Machine-learning estimates, not calculations

{"compound": "CsCl-type PrCd(111) deposited on tetragonal TiAl(110)", "method": "estimated r2SCAN+rVV10", "work of separation (WoS) [J/m²]": 2.1}
{"compound": "P63/mmc V2GaC(0001) on Cmce CoGe2(201)", "method": "estimated r2SCAN+rVV10", "work of separation (WoS) [J/m²]": 4.36}
{"compound": "hexagonal FeSn(20-21) deposited on wurtz-stannite Cu2CdSiSe4(010)", "method": "estimated r2SCAN+rVV10", "remark": "this method failed a lab check: work of separation", "work of separation (WoS) [J/m²]": 0.82}
{"compound": "Cmcm ZrSi2(010) on Pmc21 AlGaN2(100) [wurtzite (11-20)]", "method": "estimated r2SCAN+rVV10", "remark": "this method failed a lab check: work of separation", "work of separation (WoS) [J/m²]": 3.24}